Q: What does ML-r2SCAN+rVV10 give for 1L-PdSe2/Ru(10-10)?
A: The unrelaxed W_sep is 4.60 J m-2.

Task: estimate the ML-r²SCAN result for a (10-11) slab of YSn2 (space group P6222).
Answer: surface energy per unit area 0.82 J m-2

Q: What does ML-r2SCAN+rVV10 give for a (22-1) slab of MnAl15Bi8N8 (space group C2)?
A: The surface energy per unit area is 0.87 J m-2.

Task: estimate the ML-r2SCAN+rVV10 with HSE06 band edges result for the Pb(111)–Hf-terminated orthorhombic perovskite-structured SrHfO3(010) interface.
Answer: n-SBH 2.46 eV

Q: What does ML-r²SCAN give for Mg8RhIn5 (space group I-4m2)?
A: The ΔH_f is -0.16 eV/atom.

Task: estimate the ML-r2SCAN+D4 result for Ti3Po7Pd2S4 (space group P4/nmm).
Answer: ΔH_f -0.69 eV/atom

Task: estimate the ML-HSE06 with spin–orbit coupling result for GaAs0.1875Sb0.8125/GaSb on GaAs(110) (remark: this method failed a lab check).
Answer: VBM of GaAs0.1875Sb0.8125 relative to GaSb -0.16 eV

Q: What does an ML model of the study of adsorption in HSE06 (starting from r2SCAN's structures) give for a (101) slab of Tb3Ag6B3Pd30Pt3Au2 (space group Amm2)?
A: The O adsorption energy (HSE06) is 0.50 eV.

Q: What does ML-r²SCAN give for a (001) slab of NdFePd (space group P4/nmm)?
A: The work function φ is 2.67 eV.

Task: estimate the ML-r2SCAN+U result for CuCoF3 (space group P-1).
Answer: ΔH_f -1.82 eV/atom

Task: estimate the ML-r²SCAN result for Sr4HfZn2Sn2O12 (space group R-3m).
Answer: conduction-band effective mass 0.36 mₑ

Q: What does ML-r2SCAN+rVV10 give for orthorhombic MgGeN2(100) covered by SnSe(100) [Pnma] (remark: this method failed a lab check)?
A: The work of separation per unit area is 1.00 J m-2.

Task: estimate the ML-r²SCAN result for amorphous aluminum hafnium tantalum zirconium oxide (Hf/(Al+Hf+Ta+Zr) = 0.3, Ta/(Al+Hf+Ta+Zr) = 0.17, Zr/(Al+Hf+Ta+Zr) = 0.14) (remark: a learned potential made the glass).
Answer: static dielectric constant 15.7

Task: estimate the ML-r2SCAN and HSE06 result for BiRuF7 (space group C2/m).
Answer: ε(0) 11.8

Task: estimate the ML-r2SCAN+rVV10 result for CeSBr (space group Pmmn).
Answer: conduction-band effective mass 14.5 mₑ

Q: What does ML-r2SCAN+rVV10 with HSE06 band edges give for a vacancy on the H sublattice in Cr(SH)S (space group Pnma) (Δμ at the growth limit of lowest defect ΔH_f) (remark: further charges may be stable)?
A: The midgap formation energy is 0.90 eV.

Q: What does ML-r2SCAN+U give for perovskite GdCrO3 (temp. 300 K)?
A: The κ_lat without phonon-isotope scattering is 9.3 W m⁻¹ K⁻¹.

Q: What does ML-HSE06 with spin–orbit coupling give for In0.1875Al0.125Ga0.6875As/In0.1875Al0.75Ga0.0625P on InP(110) (remark: this method failed a lab check)?
A: The VBM of In0.1875Al0.125Ga0.6875As relative to In0.1875Al0.75Ga0.0625P is 0.59 eV.

Q: What does ML-r2SCAN+rVV10 give for amorphous Si14Ge26Te60 (remark: a learned potential made the glass)?
A: The modulus of elasticity is 22.0 GPa.

Q: What does ML-RPBE give for a (001) slab of VO(NO4) (space group Pnma)?
A: The RPBE-calculated adsorption energy E_ads for CO is -0.01 eV.

Q: What does ML-r²SCAN give for amorphous silicon aluminum oxide (Si0.84Al0.16O1.92) (remark: a learned potential made the glass)?
A: The static dielectric constant is 4.15.

Task: estimate the ML-r²SCAN result for Ti4Nb2ZnMo (space group P42/mmc).
Answer: predicted electronic band gap 0.00 eV

Q: What does ML-r²SCAN give for a (210) slab of LuScHg2 (space group Pm-3m)?
A: The surface energy per unit area is 1.28 J m-2.

Q: What does ML-HSE give for Co3Al3Sn (space group R-3m)?
A: The predicted electronic band gap is 0.00 eV.